Source of all values: a machine-learned model estimating the named method's output, not calculations or measurements. Some random noise has been added.

The short answer is that the ML-estimated HSE06 binding energy (drop in energy from two distant neutral defects to one neutral pair) for an interstitial Li atom and the Ta_i defect on neighbouring sites in bulk 2H-WS2 is 0.4 eV.
Checked the ML-estimated HSE06 pair stabilization energy (energy saved by combining two neutral defects into a neutral complex) for interstitial W as a nearest neighbour of substitutional Na on the Ge site in rutile GeO2 and got about 8.93 eV.
Estimated defect-defect binding energy for the 1NN complex of the Hf_Al substitutional defect with interstitial Mo in zinc-blende AlAs (remark: all defects neutral) (ML-estimated HSE06): 1.2 eV.
The pairing energy (isolated neutral defects minus neutral pair, positive if bound) that ML-estimated HSE06 assigns to the Br_Se substitutional defect paired with a single Ta atom replacing W at nearest-neighbour distance in WSe2 (P63/mmc) is 1.5 eV.
Within the ML-estimated HSE06 approximation, the pair stabilization energy (energy saved by combining two neutral defects into a neutral complex) for a complex of the F_O substitutional defect and a single Pt interstitial at nearest-neighbour separation in bixbyite Sc2O3 takes the value 0.7 eV.
Q: What is the ML-estimated HSE06 binding energy (drop in energy from two distant neutral defects to one neutral pair) for the O vacancy paired with Ti substituting for Si at nearest-neighbour distance in ZrSiO4? A: 0.58 eV.
Within ML-estimated HSE06, the pair binding strength (energy by which the neutral pair lies below its separate neutral constituents) for one B atom adsorbed on the sheet as a nearest neighbour of an extra Ru atom on the monolayer in monolayer WS2 comes to 3.5 eV.
Note on Ta on the Y sublattice and the Nb_Y substitutional defect on neighbouring sites in Y2O3: neutral binding energy (referenced to the two isolated neutral defects, positive if pairing is favoured) with ML-estimated HSE06 is -0.89 eV.
With exchange and correlation described by ML-estimated HSE06, the neutral complex binding energy for one C atom in an interstitial position and interstitial Fe in adjacent positions in the GaSb lattice is 2.6 eV.
The ML-estimated HSE06 data give the binding energy (neutral pair relative to its separate neutral parts, positive if bound) for a pair of adjacent defects in ZnTe (F-43m) comprising substitutional Br on the Te site and Ni at an interstitial site as 0.4 eV.
ML-estimated HSE06 puts the neutral-pair binding energy (positive when the pair is more stable than its separate neutral parts) for the O_Se substitutional defect and the Cr_i defect in adjacent positions in the zinc-blende ZnSe lattice at about 1.0 eV.
We report the ML-estimated HSE06 binding energy (separated minus paired, all defects neutral) for the defect formed when a vacancy on the O sublattice captures one O atom in an interstitial position in rock-salt MgO as about 9.8 eV.
